Machine-learning estimates, not calculations

Task: estimate the estimated r2SCAN+rVV10 result for SrHg(110) on a BaZrO3(100) substrate (remark: this method failed a lab check: work of separation).
Answer: work of separation 1.47 J/m²

Task: estimate the estimated r2SCAN+rVV10 result for TmAu(111) on an AgScO2(0001) substrate (remark: this method failed a lab check: work of separation).
Answer: work of separation 3.53 J/m²

Task: estimate the estimated r2SCAN+rVV10 result for polar orthorhombic ZrO2(110) on a Cs2ZrCl6(110) substrate.
Answer: work of separation 0.43 J/m²

Q: What does estimated r2SCAN+rVV10 give for Zr5Te4(100) on an YMg(100) substrate?
A: The work of separation is 1.37 J/m².

Q: What does estimated r2SCAN+rVV10 give for NaI(100) on a PrOI(001) substrate?
A: The work of separation is 0.16 J/m².

Task: estimate the estimated r2SCAN+rVV10 result for P-6m2 ZrTe(10-10) on Cm InGa3N4(010) [wurtzite (11-20)] (remark: this method failed a lab check: work of separation).
Answer: work of separation 0.9 J/m²

Q: What does estimated r2SCAN+rVV10 give for A15 W(110) on an Ag(111) substrate?
A: The work of separation is 3.16 J/m².

Task: estimate the estimated r2SCAN+rVV10 result for SrCaSi(001) on a KTbS2(10-11) substrate.
Answer: work of separation 0.9 J/m²

Task: estimate the estimated r2SCAN+rVV10 result for the MgAl2O4(001)/Li(110) interface (remark: this method failed a lab check: a work of adhesion's change between two substrates).
Answer: work of separation 0.93 J/m²

Task: estimate the estimated r2SCAN+rVV10 result for InTe(111) on an AlP(110) substrate (remark: this method failed a lab check: work of separation).
Answer: work of separation 0.73 J/m²

Q: What does estimated r2SCAN+rVV10 give for PdCoO2(01-12) on a SrPd2(111) substrate?
A: The work of separation is 1.9 J/m².

Q: What does estimated r2SCAN+rVV10 give for BaPd(010) on a Zn(0001) substrate?
A: The work of separation is 1.34 J/m².